Estimated by a model fitted to DFT

La2O3 (P-3m1), As migration by the interstitial mechanism, hexagonal, charge +5 by estimated r²SCAN → migration barrier 1.92 eV
diamond-cubic C, migration of the As interstitial, triply positive by estimated HSE06 → migration barrier 3.69 eV
4H-SiC, Bi–vacancy pair moving on the Si sublattice, doubly positive by ML-estimated r²SCAN → migration barrier 6.39 eV
TiSi2 (Fddd), Hf migration by the vacancy mechanism, C54, on Si's site, paired with a vacancy of Si by estimated r²SCAN → migration barrier 1.62 eV
zinc-blende BAs, migration of the Mn interstitial, doubly positive by surrogate HSE06 → migration barrier 1.93 eV
fcc Cu, Br–vacancy pair moving on the Cu sublattice by ML-estimated r²SCAN → migration barrier 0.78 eV
diamond-cubic Ge, migration of the Te interstitial, net charge 0 by ML-estimated r²SCAN → migration barrier 1.3 eV
rutile SnO2, migration of the K interstitial, singly positive by ML-predicted r²SCAN → migration barrier 0.42 eV
Au (Fm-3m), Ga migration by the vacancy mechanism, fcc, on Au's site, paired with a vacancy of Au by surrogate r²SCAN → migration barrier 0.43 eV
zinc-blende CdTe, migration of the B interstitial, singly negative by ML-estimated r²SCAN → migration barrier 0.75 eV
rhombohedral YOF, migration of the Cd interstitial, doubly positive by surrogate HSE06 → migration barrier 1.64 eV
bcc Mo, Zn–vacancy pair moving on the Mo sublattice by estimated r²SCAN → migration barrier 1.49 eV